# Predictions of a model fitted to DFT for possibly hypothetical materials (not simulated directly)

Crystal; Symmetry; Case; Method; Remark; Acceptor ionization energy (1-/0) [eV]
rhombohedral Ca3WO6 (tricalcium tungstate); R-3; interstitial H; ML-DD-RSH-CAM; further charges may be stable; 5.66
Sn(SeO3)2; P21/c; N on O's site; ML-HSE06; further charges may be stable; 2.28
monoclinic Na3BP2; P21/c; B self-interstitial; ML-r2SCAN with HSE06 band edges; further charges may be stable; 1.59
monoclinic HgAl2Si3As4; C2; Mg dopant on an Al site; ML-HSE06; further charges may be stable; 0.03
orthorhombic ZnSb (zinc monoantimonide); Pbca; Si dopant on a Sb site; ML-r2SCAN with HSE06 band edges; further charges may be stable; 0.00
triclinic La5Zn9InGeS18; P-1; vacancy on the S sublattice; ML-DD-RSH-CAM; further charges may be stable; 2.08
Na3Ag3W2O6F6; R-3; Ta on W's site; ML-HSE06; further charges may be stable; 0.85
SrLa2O4; Fd-3m; Cu on La's site; ML-r2SCAN with HSE06 band edges; further charges may be stable; 2.03
cubic Ga8Sb7P; F-43m; Zn dopant on a Ga site; ML-DD-RSH-CAM; further charges may be stable; 0.00
monoclinic Cu2CdGeTe2S2; C2; P dopant on a Te site; ML-DD-RSH-CAM; further charges may be stable; 0.23
SiS2; P21/c; F on S's site; ML-HSE06; further charges may be stable; 2.74
rhombohedral BeIn4Sb4Se; R3m; vacancy on the Be sublattice; ML-r2SCAN+rVV10 with HSE06 band edges; further charges may be stable; 0.03
tetragonal LaZnAsO; P4/nmm; Mg dopant on a La site; ML-r2SCAN with HSE06 band edges; further charges may be stable; 0.00
Ba6LaNpSnS11; P21/m; S on La's site; ML-HSE06; further charges may be stable; 0.56
trigonal K2Ba3SrAc2Te6Se2; P3m1; vacancy on the K sublattice; ML-DD-RSH-CAM; further charges may be stable; 0.48
rhombohedral HgCdSeS; R3m; Li dopant on a Cd site; ML-r2SCAN+rVV10 with HSE06 band edges; further charges may be stable; 0.01
tetragonal HgBeSe2; I-42d; Se-on-Hg antisite defect; ML-r2SCAN+rVV10 with HSE06 band edges; further charges may be stable; 1.61
monoclinic Rb2Zr6O13; C2/m; F dopant on an O site; ML-HSE06; further charges may be stable; 5.35
monoclinic C12H22BN; P21; vacancy on the H sublattice; ML-r2SCAN+rVV10 with HSE06 band edges; further charges may be stable; 4.68
Ba2B4Se13; P21/c; C on Se's site; ML-HSE06; further charges may be stable; 1.32
WSe2; R3m; W on Se's site; ML-r2SCAN+rVV10 with HSE06 band edges; further charges may be stable; 0.97
monoclinic GdY7O12; C2/c; Ca dopant on an Y site; ML-DD-RSH-CAM; further charges may be stable; 1.83
rhombohedral TiS2 (titanium disulphide); R-3m; Al dopant on a Ti site; ML-r2SCAN+rVV10 with HSE06 band edges; further charges may be stable; 0.00
Nd3CuSiS7; P63; Si vacancy; ML-DD-RSH-CAM; "further charges may be stable; 4f levels left out"; 1.67